At the ML-DFT (r2SCAN) level, the Lu4Pt4Cd(411) surface [#139] shows an E_vac − E_F of 3.56 eV.